{"compound": "lanthanum monosulfide (100) deposited on Y6WO12(10-11)", "method": "ML-r²SCAN+rVV10", "remark": "this method failed a lab check", "work of separation (WoS) [J/m2]": 1.37}
{"compound": "Bi3NiSn2", "space_group": "P-3m1", "method": "ML-r²SCAN+rVV10", "bulk modulus [GPa]": 59}
{"compound": "tetragonal yttrium disilicide (001) contact on thorium tetrachloride (001)", "method": "ML-r²SCAN+rVV10 with HSE06 band edges", "remark": "this method failed a lab check", "n-type Schottky barrier [eV]": 1.35}
{"compound": "Au4Sr2Ba3", "space_group": "C2/m", "method": "ML-DFT-r2SCAN", "predicted bandgap [eV]": 0.00}
{"compound": "SnNb2Se2", "space_group": "P63/mmc", "system": "(11-22) slab", "method": "ML-DFT-r2SCAN", "surface energy γ [J/m2]": 0.78}
{"compound": "AlNaH4", "space_group": "Pnc2", "system": "(010) slab", "method": "ML-DFT-r2SCAN", "IP [eV]": 5.98}
{"compound": "Mg6ScLa5", "space_group": "Cmmm", "method": "ML-DFT-r2SCAN", "modulus of rigidity [GPa]": 20.0}
{"compound": "SnHgCs2Te4", "space_group": "I-42m", "method": "ML-r²SCAN and r²SCAN+rVV10", "ε_inf": 6.95}
{"compound": "Rh2Y3La2", "space_group": "C2/m", "method": "ML-DFT-r2SCAN", "formation energy from the elements [eV atom⁻¹]": -0.53}
{"compound": "amorphous Zr–Ti–Bi–O (21.6 at.% Zr, 7.2 at.% Ti, 5.5 at.% Bi and 65.8 at.% O)", "method": "ML-r²SCAN with HSE06's shift", "remark": "a learned potential made the glass; this method failed a lab check", "predicted optical band gap (Tauc) [eV]": 4.08}
{"compound": "Zn5TeS4", "space_group": "I-4", "system": "(110) slab", "method": "ML-DFT-r2SCAN", "H2O adsorption energy (r2SCAN) [eV]": -0.77}
{"compound": "interface between Fe3Os and amorphous hafnium oxide, with 7 interfacial O atoms per nm²", "method": "ML-DFT-r2SCAN", "remark": "a learned potential made the glass", "unrelaxed W_sep [J/m2]": 2.47}
{"compound": "Ca3NaGeSe3", "space_group": "I-43m", "method": "ML-DFT-HSE06", "predicted bandgap [eV]": 2.03}
{"compound": "amorphous SiO2/HfO2 with an oxide layer of 75% Sr and 25% Nb", "method": "ML-DFT-r2SCAN", "remark": "a learned potential made the glass; this method failed a lab check; the HfO2 is largely crystalline", "threshold voltage shift ΔVth [V]": -0.963}
{"compound": "amorphous WMoB (atomic ratio W:Mo:B = 78:9:13)", "method": "ML-DFT-r2SCAN", "remark": "a learned potential made the glass; the modulus is about 15% above a fully relaxed glass's", "tensile modulus [GPa]": 241}
{"compound": "zirconia(110) (polar orthorhombic hafnia structure)/copper(001) interface", "method": "ML-r²SCAN+rVV10", "remark": "this method failed a lab check", "interfacial cleavage energy [J/m2]": 1.40}
{"compound": "amorphous Si–La–O–N (28.2 at.% Si, 10.4 at.% La, 39.9 at.% O and 21.5 at.% N)", "method": "ML-DFT-r2SCAN", "remark": "a learned potential made the glass", "predicted E_gap (incl. tail states) [eV]": 3.30}
{"compound": "interface of Hg0.0625Zn0.75Cd0.1875S0.75Te0.25 with Si1−xGex (x = 0.59375), pseudomorphic on Si0.75Ge0.25(001)", "method": "ML-HSE06 + SOC", "remark": "this method failed a lab check", "conduction-band offset (Si0.40625Ge0.59375 minus Hg0.0625Zn0.75Cd0.1875S0.75Te0.25) [eV]": 0.12}
{"compound": "PbGe2S6", "space_group": "C2/c", "system": "S_i defect", "method": "ML-r²SCAN with HSE06 band edges", "remark": "further charges may be stable", "trap level Et − Ev (+1/0) [eV]": 0.59}
{"compound": "C", "space_group": "P63/mmc", "system": "dilute Ti solute", "method": "ML-r²SCAN+rVV10", "solution energy referenced to the solute's elemental chemical potential [eV]": 4.46}
{"compound": "Ti2La2O7", "space_group": "P-1", "system": "(001) slab", "method": "ML-DFT-r2SCAN", "surface energy γ [J/m2]": 0.77}
{"compound": "CuNd2BaO5", "space_group": "P4/nbm", "system": "(001) slab", "method": "ML-r²SCAN+U", "surface energy γ [J/m2]": 1.29}
{"compound": "Na5NbCd2PtO9", "space_group": "P-1", "method": "ML-DFT-r2SCAN", "predicted bandgap [eV]": 2.21}
{"compound": "Rh4PtPd16AgNiSc2", "space_group": "I4/mmm", "method": "ML-DFT-r2SCAN", "modulus of rigidity [GPa]": 68}